Estimates, from a fitted model

Columns: ML-estimated thermal conductivity k [W/mK]; ML-estimated bulk modulus B [GPa]; ML-estimated polycrystalline shear modulus [GPa]
La2C2.275O0.75 2.75 98 46.1
Ca3Bi0.1Y0.9Ti4O12 2.45 178 101
Yb2EuI8 0.70 16.1 8.4
CeORuSe2 1.66 94 34.5
Zn2O(MoO4) 2.48 68 31.2
Si2Rh 42.1 183 49.0
AlGaS3 2.13 43.7 24.5
RbSc0.98Ho0.02F4 2.33 47.5 26.3
TiRuSb 11.7 143 49.8
Sc0.5Yb1.5Si2O7 3.87 156 69
GaSiTe3 1.06 32.9 15.7
Ta2MnS6 5.6 44.8 27.7
Mn3Si2Se6 3.07 35.8 19.4
Ge0.99Ti0.016Nb0.004Te 1.72 36.1 20.6
Nd3Al5O12 8.3 177 102
MgSb3 [Im-3] 5.7 38.5 19.3